Machine-learning estimates, not calculations

ML-estimated HSE06 predicts that the first-neighbour pair formed by F substituting for O and substitutional O on the N site in orthorhombic Si2N2O has an equilibrium binding energy at mid-gap of 0.56 eV.
surrogate HSE06 gives a single Hf vacancy with one Ta atom in place of a host Hf atom as its nearest neighbour in hafnon, HfSiO4 a complex binding energy, Ta_Hf(-1) + v_Hf(-4) → Ta_Hf–v_Hf(-5) of -0.96 eV.
ML-predicted HSE06 gives Cd on Hf's site next to Mn on Hf's site in monoclinic HfO2 (P21/c) a fixed-charge binding energy for Cd_Hf(-2) + Mn_Hf(-2) → Cd_Hf–Mn_Hf(-4) of -0.73 eV.
surrogate HSE06 gives a complex of the V_Zn defect and the Ge-on-Zn substitution at nearest-neighbour separation in wurtzite ZnO a complex binding energy for total charge 0 of 2.19 eV.
estimated HSE06 predicts that the Mg_Si-Re_Si complex in β-Si3N4 has a pair binding energy (Mg_Si(-2) + Re_Si(0) → Mg_Si–Re_Si(-2)) of 0.24 eV.
estimated HSE06 gives tantalum at a zinc site next to tantalum substituting for zinc in zinc-blende ZnSe (F-43m) a binding energy (positive if they attract) (between neutral defects) of 0.77 eV.
ML-HSE06 predicts that the nearest-neighbour configuration of the V_Si defect and As occupying one Ge site in zinc-blende SiGe (an ordered alloy) has an energy gain upon As_Ge(+1) + v_Si(-2) → As_Ge–v_Si(-1) of 1.46 eV.
ML-estimated hybrid DFT (HSE06) predicts that interstitial Ni next to interstitial vanadium (V, which isn't a vacancy) in BN (F-43m) has a binding energy for Niᵢ• + vanadiumᵢ••• ⇌ (Niᵢ–vanadiumᵢ)•••• (isolated defects minus complex) of -1.73 eV.